Estimated by a model fitted to DFT

With ML-r2SCAN+rVV10, we obtain for Fm-3m Co2FeAl(111) on Pm-3m TbHg(100) an interface separation energy of 3.76 J m⁻².

With ML-r2SCAN+rVV10, we obtain for P4/nmm ZrSiSe(001) on P-1 Mg2V2O7(001) (remark: this method failed a lab check: work of separation) an interface separation energy of 0.31 J m⁻².

Calculations on Fm-3m Pt(100) on Pnma NiSi(011) with ML-r2SCAN+rVV10 yield an interface separation energy of 4.52 J m⁻².

With ML-r2SCAN+rVV10, we obtain for the Ti2Se(110)/NbB(010) interface an interface separation energy of 4.64 J m⁻².

Calculations on the PdGe(101)/CoSn(10-10) interface with ML-r2SCAN+rVV10 yield an interface separation energy of 2.65 J m⁻².

With ML-r2SCAN+rVV10, we obtain for the Au(100)/ThNi2(0001) interface an interface separation energy of 3.24 J m⁻².

Calculations on the TaSe3(10-1)/Ti3AlC2(0001) interface with ML-r2SCAN+rVV10 yield an interface separation energy of 2.72 J m⁻².

With ML-r2SCAN+rVV10, we obtain for Pm-3m HfRu(110) on Fm-3m SrTe(100) (remark: this method failed a lab check: work of separation) an interface separation energy of 1.27 J m⁻².